Machine-learning estimates (not simulated directly)

- Al0.9375Ga0.0625Sb/In0.75Al0.25As on InAs0.625Sb0.375(001): ML-HSE06+SOC (remark: this method failed a lab check) valence-band offset (Al$_{0.9375}$Ga$_{0.0625}$Sb minus In$_{0.75}$Al$_{0.25}$As) 0.13 eV